Estimates for ideal, clean interfaces

rock-salt ThP (100) on top of CsCl-type NdCd (110) | surrogate r2SCAN+rVV10 | work of separation 1.55 J m-2
hexagonal Zr (0001) on top of hexagonal BaAg5 (10-10) | surrogate r2SCAN+rVV10 | work of separation 2.45 J m-2